{"compound": "orthorhombic Zn2InPS2", "space_group": "Pca21", "method": "ML-r²SCAN+rVV10", "shear modulus [GPa]": 33.5}
{"compound": "rhombohedral Li3SrMnN3", "space_group": "R-3", "method": "ML-r²SCAN+rVV10", "shear modulus [GPa]": 62}
{"compound": "tetragonal YZn3(AsO4)(SO4)3", "space_group": "P-4m2", "method": "ML-r2SCAN", "shear modulus [GPa]": 38.1}
{"compound": "orthorhombic BaInAg4Se14", "space_group": "Pmc21", "method": "ML-r²SCAN+rVV10", "shear modulus [GPa]": 14.2}
{"compound": "monoclinic Ce2CoSe4", "space_group": "Pc", "method": "ML-r²SCAN+D4", "shear modulus [GPa]": 28.5}
{"compound": "monoclinic ZnGa12As2Se13", "space_group": "Cm", "method": "ML-r2SCAN", "shear modulus [GPa]": 20.3}
{"compound": "rhombohedral CdGa4Sb4Te", "space_group": "R3m", "method": "ML-r2SCAN", "shear modulus [GPa]": 29.2}
{"compound": "CoBiO3", "space_group": "Pccn", "method": "ML-r2SCAN", "shear modulus [GPa]": 54}